Surrogate-model predictions

I41/a CaMoO4(101) on Fm-3m LiBr(100) by surrogate r2SCAN+rVV10 -> work of separation 0.41 J/m²
monoclinic Sc2Si2O7(010) covered by monoclinic Pt5Se4(001) by surrogate r2SCAN+rVV10 (remark: this method failed a lab check: work of separation) -> work of separation 0.65 J/m²
hexagonal Pt2Si3(0001) covered by orthorhombic Mo2C(101) by surrogate r2SCAN+rVV10 -> work of separation 3.66 J/m²
orthorhombic AlGaN2(010) [wurtzite (10-10)] covered by cubic TiC(100) by surrogate r2SCAN+rVV10 (remark: this method failed a lab check: work of separation) -> work of separation 1.51 J/m²
cubic TiIr3(110) covered by fcc Ac(100) by surrogate r2SCAN+rVV10 -> work of separation 3.73 J/m²
antifluorite Li2O(111) covered by cubic HfC(100) by surrogate r2SCAN+rVV10 (remark: this method failed a lab check: work of separation) -> work of separation 0.64 J/m²
orthorhombic Cr3C2(001) covered by oP10-CrB4(001) by surrogate r2SCAN+rVV10 -> work of separation 4.92 J/m²
Fm-3m Li3Sb(111) on R3m InSe(0001) by surrogate r2SCAN+rVV10 -> work of separation 0.42 J/m²
InSe(0001) [P6_3/mmc] covered by fcc Pt(110) by surrogate r2SCAN+rVV10 (remark: this method failed a lab check: work of separation) -> work of separation 1.27 J/m²
Cu(001) coating on YF3(001) (β-YF3 structure) by surrogate r2SCAN+rVV10 (remark: this method failed a lab check: a work of adhesion's change between two substrates) -> work of separation 0.67 J/m²
cubic GaAs(111)B covered by orthorhombic ZrTe5(010) by surrogate r2SCAN+rVV10 (remark: this method failed a lab check: work of separation) -> work of separation 0.38 J/m²
tetragonal Pr2O2Te(103) covered by bcc Li(110) by surrogate r2SCAN+rVV10 (remark: this method failed a lab check: work of separation) -> work of separation 0.95 J/m²
trigonal CaZn2P2(0001) covered by rhombohedral PtTe(0001) by surrogate r2SCAN+rVV10 (remark: this method failed a lab check: work of separation) -> work of separation 0.86 J/m²
CsCl-type YbIn(111) covered by tetragonal TiSb2(112) by surrogate r2SCAN+rVV10 -> work of separation 1.8 J/m²
Fm-3m SrTe(100) on F-43m YPtSb(100) by surrogate r2SCAN+rVV10 -> work of separation 1.26 J/m²
Pm-3m Ti3AlN(100) on P41212 SiO2(100) by surrogate r2SCAN+rVV10 (remark: this method failed a lab check: work of separation) -> work of separation 2.5 J/m²
body-centered tetragonal In(001) covered by tetragonal Ti5Se4(110) by surrogate r2SCAN+rVV10 -> work of separation 0.85 J/m²
orthorhombic Ru5Si3(110) covered by hexagonal Hf5Al3N(10-10) by surrogate r2SCAN+rVV10 -> work of separation 4.16 J/m²
Fm-3m ThGe(100) on P6422 TaSi2(0001) by surrogate r2SCAN+rVV10 -> work of separation 2.77 J/m²
P4/mmm Ba2Nb5O9(001) on C2/m Al2O3(100) by surrogate r2SCAN+rVV10 (remark: this method failed a lab check: work of separation) -> work of separation 1.49 J/m²
tetragonal Zr2Si(211) covered by hexagonal LiPd(0001) by surrogate r2SCAN+rVV10 -> work of separation 3.51 J/m²
Pt(001) coating on TaN(110) (rock salt structure) by surrogate r2SCAN+rVV10 (remark: this method has passed no lab check, and failed one on pairs that react) -> work of separation 4.5 J/m²
CsCl-type TmTl(111) covered by hexagonal Hf2S(0001) by surrogate r2SCAN+rVV10 -> work of separation 2.79 J/m²
Pnma FeB(001) on Fm-3m Ir(111) by surrogate r2SCAN+rVV10 -> work of separation 4.59 J/m²
hexagonal YGa2(0001) covered by trigonal Ag2F(01-11) by surrogate r2SCAN+rVV10 -> work of separation 3.31 J/m²
I-42d CuAlSe2(110) on Cmc21 Sr2Nb2O7(010) by surrogate r2SCAN+rVV10 -> work of separation 0.97 J/m²
P6422 TaSi2(10-10) on Pm-3m SrHg(110) by surrogate r2SCAN+rVV10 -> work of separation 2.05 J/m²
Pnma Ni2Ge(100) on Fd-3m YIr2(100) by surrogate r2SCAN+rVV10 -> work of separation 3.43 J/m²
monoclinic Nb6C5(110) covered by WC-type MoP(10-10) by surrogate r2SCAN+rVV10 -> work of separation 2.81 J/m²
rock-salt GdSb(100) covered by L10 NbIr(110) by surrogate r2SCAN+rVV10 -> work of separation 2.84 J/m²
hexagonal CuAlO2(10-10) covered by marcasite-type NiSb2(101) by surrogate r2SCAN+rVV10 (remark: this method failed a lab check: work of separation) -> work of separation 0.48 J/m²
olivine-type BeAl2O4(100) covered by α-Mg3Sb2(10-11) by surrogate r2SCAN+rVV10 -> work of separation 2.02 J/m²